ML estimates for real and hypothetical materials (not simulated directly)

Task: estimate the ML-r²SCAN+rVV10 result for amorphous Li–Al–O (31.6 at.% Li, 21.1 at.% Al and 47.4 at.% O) (remark: a learned potential made the glass).
Answer: density ρ 2.55 g/cm³

Q: What does ML-r2SCAN give for the ScAg/InAlP2(110) interface?
A: The γ_int is -1.02 J/m2.

Task: estimate the ML-r2SCAN result for tetragonal Rh2PdInB (P4/mmm, no. 123).
Answer: predicted energy band gap 0.00 eV

Q: What does ML-r²SCAN+rVV10 give for TlSe2 in bilayer form (remark: this method failed a lab check)?
A: The separation energy per unit area is 0.363 J/m2.